Machine-learning estimates, not calculations

{"compound": "YPd3(110) deposited on LaGaO3(100)", "method": "estimated r²SCAN+rVV10", "remark": "this method failed a lab check: work of separation", "work of separation per unit area [J/m²]": 2.17}
{"compound": "NbTe4(110) deposited on Nb2O5(001)", "method": "estimated r²SCAN+rVV10", "remark": "this method failed a lab check: work of separation", "work of separation per unit area [J/m²]": 0.28}
{"compound": "Ga(001) deposited on Ca4As2O(101)", "method": "estimated r²SCAN+rVV10", "remark": "this method failed a lab check: work of separation", "work of separation per unit area [J/m²]": 1.25}
{"compound": "SrSn(111) deposited on SiC2N4(100)", "method": "estimated r²SCAN+rVV10", "remark": "this method failed a lab check: work of separation", "work of separation per unit area [J/m²]": 0.9}
{"compound": "CrB4(100) deposited on ZnSnP2(100)", "method": "estimated r²SCAN+rVV10", "remark": "this method failed a lab check: work of separation", "work of separation per unit area [J/m²]": 2.6}
{"compound": "P63/mmc Dy(0001) on Pmc21 AlInN2(010) [wurtzite (10-10)]", "method": "estimated r²SCAN+rVV10", "remark": "this method failed a lab check: work of separation", "work of separation per unit area [J/m²]": 3.23}
{"compound": "Pm-3m LaSn3(110) on F-43m InP(110)", "method": "estimated r²SCAN+rVV10", "remark": "this method failed a lab check: work of separation", "work of separation per unit area [J/m²]": 1.05}
{"compound": "YbHg(110) deposited on ThRh3(111)", "method": "estimated r²SCAN+rVV10", "work of separation per unit area [J/m²]": 2.75}
{"compound": "Ni3C(01-12) deposited on Fe2O3(0001)", "method": "estimated r²SCAN+rVV10", "remark": "this method failed a lab check: work of separation", "work of separation per unit area [J/m²]": 2.85}
{"compound": "Ir2Si(001) deposited on Nb2B3(010)", "method": "estimated r²SCAN+rVV10", "work of separation per unit area [J/m²]": 4.88}
{"compound": "WSe2(0001) deposited on NdSF(001)", "method": "estimated r²SCAN+rVV10", "work of separation per unit area [J/m²]": 0.3}
{"compound": "Pm-3m Mg3NF3(100) on C2/c Ba2ZnO3(001)", "method": "estimated r²SCAN+rVV10", "work of separation per unit area [J/m²]": 0.99}